| compound | symmetry | case | method | remark | result |
|---|---|---|---|---|---|
| Sr3Li2Ca3CeSe9 | P1 | - | ML-HSE06 hybrid DFT | - | predicted band gap 1.84 eV |
| monoclinic ordered Ca2Mg0.5Zn0.5UO6 | No. 14 | Ca vacancy defect (Vac_Ca), in the growth limit that most favours this defect | ML-r2SCAN with HSE06 band edges | further charges may be stable | formation energy with the Fermi level at midgap 2.04 eV |
| tetragonal Co2VO6 | No. 136 | - | ML-r2SCAN meta-GGA | - | G-modulus 122 GPa |
| GeTe homobilayer (parent space group 194) | - | - | ML-r2SCAN+rVV10 | this method failed a lab check | ideal work of separation 0.343 J/m^2 |
| CsHI2 | P21/m | - | ML-r2SCANh | - | ε_inf 2.95 |
| Si0.53125Ge0.46875/Ge on Si0.875Ge0.125(001) | - | - | ML-HSE06 + spin-orbit coupling | this method failed a lab check | E_c(Ge) - E_c(Si0.53125Ge0.46875) 0.23 eV |
| orthorhombic ZrTaBC(130) | No. 63 | - | ML-RPBE | - | ΔE_Cl (RPBE) -2.11 eV |
| rhombohedral Ca4AuGa3 | No. 146 | - | ML-r2SCAN meta-GGA | - | plasma frequency 2.53 eV |
| orthorhombic ScAsSe3(100) | No. 62 | - | ML-r2SCAN meta-GGA | - | E_ads of NH3 (r2SCAN) -0.74 eV |
| I in hcp Co at 450 K | - | - | ML-r2SCAN meta-GGA | - | grain-boundary segregation free energy ΔG_seg -1.18 eV |
| orthorhombic As6Cu13(013) | No. 69 | - | ML-r2SCAN meta-GGA | - | surface energy per unit area 0.64 J/m^2 |
| cubic MgIrTe | No. 216 | - | ML-r2SCAN meta-GGA | - | G-modulus 38.9 GPa |
| Mg5CdP3S6N5 | P-1 | (010) surface | ML-r2SCAN meta-GGA | - | surface energy per unit area 0.61 J/m^2 |
| Hf2N | P42/mnm | (110) surface | ML-r2SCAN meta-GGA | - | E_ads of H2O (r2SCAN) -1.40 eV |
| Sn18.2In14.5B3.6O63.6 glass | - | - | ML-r2SCAN+rVV10 | a learned potential made the glass | ΔE_f -1.83 eV/atom |
| rhombohedral InMo2P2O12 | No. 148 | - | ML-r2SCAN meta-GGA | - | enthalpy of formation -2.14 eV/atom |
| Co2B/AlGaAs2(001) | - | - | ML-r2SCAN with HSE06 band edges | this method failed a lab check | n-SBH 0.93 eV |
| weberite Sr2Sb2O7 | - | - | ML-HSE06 hybrid DFT | - | predicted band gap 3.27 eV |
| Al0.875Ga0.125As0.5P0.5/GaAsP (P fraction 0.1875), strained to AlAs0.375P0.625 (001) | - | - | ML-HSE06 + spin-orbit coupling | this method failed a lab check | E_v(Al0.875Ga0.125As0.5P0.5) - E_v(GaAs0.8125P0.1875) -0.73 eV |
| BaBiZr2O5P | P1 | - | ML-r2SCAN meta-GGA | - | G-modulus 47.5 GPa |
| orthorhombic Ca9Sc3Al3GaAg25 | No. 63 | - | ML-r2SCAN meta-GGA | - | plasma frequency 2.99 eV |
| trigonal CaZn3Ga8AgAu2 | No. 164 | - | ML-r2SCAN+rVV10 | - | predicted band gap 0.00 eV |
| orthorhombic ordered CsPbBr0.5Cl2.5 | No. 38 | - | ML-r2SCAN+rVV10 | - | conduction-band effective mass 0.35 m_0 |
| K5RaCaBr3F12 | Fm-3m | - | ML-r2SCAN meta-GGA | - | hole effective mass m_p* 9.6 m_0 |
| monoclinic Zn6Te5S(20-1) | No. 8 | - | ML-r2SCAN+rVV10 | - | IP 5.52 eV |
| AlPSb (Sb fraction 0.3125)/AlAsP (P fraction 0.25), strained to InSb (001) | - | - | ML-HSE06 + spin-orbit coupling | this method failed a lab check | E_c(AlAs0.75P0.25) - E_c(AlP0.6875Sb0.3125) 0.03 eV |
| cubic Mg3Al | No. 221 | - | ML-r2SCAN meta-GGA | - | G-modulus 27.2 GPa |
| Cu6Mn5O16 | C2 | - | ML-r2SCAN+U+rVV10 | - | G-modulus 70 GPa |
| cubic Sb | No. 225 | Zn as a dilute alloying solute | ML-r2SCAN meta-GGA | - | solution energy referenced to the solute's elemental chemical potential 0.25 eV |
| monoclinic ZnBe4O5 | No. 4 | - | ML-r2SCAN meta-GGA | - | G-modulus 128 GPa |
| NiAl/Ge(111) | - | - | ML-r2SCAN with HSE06 band edges | this method failed a lab check | n-SBH 0.56 eV |
| LaS/AlAs(001) | - | - | ML-r2SCAN meta-GGA | - | specific interface energy γ_i 0.50 J/m^2 |